Output of a DFT surrogate (not calculations).

Task: estimate the ML-r2SCAN result for AgBe2GaS4 (space group I-42m, No. 121) (at T = 300 K).
Answer: lattice thermal conductivity without isotope scattering 7.6 W/mK

Task: estimate the ML-r2SCAN+U result for MgMnO2 (space group I41/amd) (at 300 K).
Answer: lattice thermal conductivity without isotope scattering 16.5 W/mK

Task: estimate the ML-r2SCAN+rVV10 result for Sr2TlSiP (space group P2_1/m, No. 11) (at T = 300 K).
Answer: lattice thermal conductivity without isotope scattering 1.58 W/mK

Q: What does ML-r2SCAN give for Zn3Al2Te6 (space group C2, No. 5)?
A: The average lattice thermal conductivity κL at 300 K without isotope scattering (Boltzmann transport equation, r2SCAN) is 5.9 W/mK.

Task: estimate the ML-r2SCAN+rVV10 result for K4Ta2CuAuSe8 (space group P2_1, No. 4) (at T = 300 K).
Answer: lattice thermal conductivity without isotope scattering 0.34 W/mK

Q: What does ML-r2SCAN+U give for Ac2NiTiO6 (space group P2_1/c, No. 14) (at T = 300 K)?
A: The lattice thermal conductivity without isotope scattering is 3.7 W/mK.

Q: What does ML-r2SCAN give for Rb2CaZnH6 (space group Pccn) (at 300 K)?
A: The lattice thermal conductivity without isotope scattering is 1.57 W/mK.

Q: What does ML-r2SCAN+rVV10 give for C3H2Cl3N3 (space group P21/c) (at 300 K)?
A: The lattice thermal conductivity without isotope scattering is 1.18 W/mK.

Task: estimate the ML-r2SCAN+rVV10 result for K2GeSeS2 (space group C2/m, No. 12).
Answer: average lattice thermal conductivity κL at 300 K without isotope scattering (Boltzmann transport equation, r2SCAN) 0.70 W/mK

Q: What does ML-r2SCAN give for Ba2RhF8 (space group C2/m, No. 12) (at T = 300 K)?
A: The lattice thermal conductivity without isotope scattering is 1.37 W/mK.

Q: What does ML-r2SCAN+rVV10 give for La2MgTe4 (space group C2/m, No. 12) (at T = 300 K)?
A: The lattice thermal conductivity without isotope scattering is 1.33 W/mK.

Task: estimate the ML-r2SCAN result for AgCuGa2Se4 (space group I-4, No. 82) (at T = 300 K).
Answer: lattice thermal conductivity without isotope scattering 2.07 W/mK

Task: estimate the ML-r2SCAN+rVV10 result for Cd16SiAg2Te2Se14S3 (space group P-1, No. 2).
Answer: average lattice thermal conductivity κL at 300 K without isotope scattering (Boltzmann transport equation, r2SCAN) 0.62 W/mK

Task: estimate the ML-r2SCAN result for BeSe2 (space group Pnnm, No. 58) (temperature: 300).
Answer: average lattice thermal conductivity κL at 300 K without isotope scattering (Boltzmann transport equation, r2SCAN) 13.8 W/mK

Q: What does ML-r2SCAN+rVV10 give for SrBi2O4 (space group C2/m, No. 12) (at T = 300 K)?
A: The lattice thermal conductivity without isotope scattering is 3.16 W/mK.

Q: What does ML-r2SCAN+U give for KFeAsF6 (space group C2) (at 300 K)?
A: The lattice thermal conductivity without isotope scattering is 0.88 W/mK.